cubic Ni6MnO8 [Fm-3m] by ML-r2SCAN+U => vibrational Helmholtz free energy at 298 K 44 meV/atom